## NaVO3 (space group C2/c)
ML-r²SCAN results
conduction-band effective mass: 10.6 m0

## Y2SiTe4 (space group R-3m)
ML-r²SCAN results
hole eff. mass: 0.85 m0

## SbAs3O6 (space group P21/m)
ML-r2SCAN+rVV10 results
remark: without LO-TO splitting
ω_max(Γ): 819 cm⁻¹

## Ti15CrSi16 (space group Cm)
ML-r²SCAN results
incompressibility: 153 GPa